Machine-learning estimates, not calculations

ML-estimated r2SCAN+rVV10 gives an iron(100) (Im$\bar{3}$m)/dimolybdenum boride (211) (I4/mcm) junction a separation work of 4.46 J/m2.
ML-estimated r2SCAN+rVV10 predicts that Cmcm CaSO4(010) on I23 Bi12GeO20(100) has a separation work of 0.46 J/m2.
ML-estimated r2SCAN+rVV10 predicts that a thallium(0001)/aluminum fluoride (11$\bar{2}$0) stack (remark: this method failed a lab check: a work of adhesion's change between two substrates) has an ideal work of separation (W$_{sep}$) of 0.3 J/m2.
ML-estimated r2SCAN+rVV10 gives a cobalt(10$\bar{1}$1) (P6$_3$/mmc)/chromium nitride (100) (Fm$\bar{3}$m) junction (remark: this method failed a lab check: work of separation) a separation work of 2.2 J/m2.
ML-estimated r2SCAN+rVV10 gives an iridium(001)/dimolybdenum nitride (100) stack (remark: this method has passed no lab check, and failed one on pairs that react) an ideal work of separation (W$_{sep}$) of 4.75 J/m2.
ML-estimated r2SCAN+rVV10 predicts that an AlInN$_2$(010) (Pmc2$_1$) [wurtzite (10-10)]/nickel bromide (0001) (R$\bar{3}$m) junction has a separation work of 0.4 J/m2.
ML-estimated r2SCAN+rVV10 gives a PdCoO$_2$(0001) (R$\bar{3}$m)/alumina(0001) (R$\bar{3}$c) junction (remark: this method failed a lab check: work of separation) a separation work of 2.4 J/m2.
ML-estimated r2SCAN+rVV10 predicts that Pm-3m MgAu(110) on I4/mmm Ca4Sb2O(001) (remark: this method failed a lab check: work of separation) has a separation work of 1.09 J/m2.
ML-estimated r2SCAN+rVV10 gives a nickel(111)/B-terminated ditantalum boride (001) stack (remark: this method has passed no lab check, and failed one on pairs that react) an ideal work of separation (W$_{sep}$) of 4.76 J/m2.
ML-estimated r2SCAN+rVV10 predicts that Pbcn W2C(010) on P63/mmc Ti3AlC2(0001) has a separation work of 5.03 J/m2.
ML-estimated r2SCAN+rVV10 gives Pm-3m ScPd3(110) on R3m BaTiO3(11-20) (remark: this method failed a lab check: work of separation) a separation work of 1.97 J/m2.
ML-estimated r2SCAN+rVV10 predicts that an YNiSb(110) (F$\bar{4}$3m)/titanium dioxide (110) (P4$_2$/mnm) junction has a separation work of 1.61 J/m2.